Calculated results with some random noise added

bulk 2H-tungsten disulfide, diffusion of S-site N via S vacancies, 1+ charge state by approximate HSE => (0 0 1) in-plane migration barrier 2.9 eV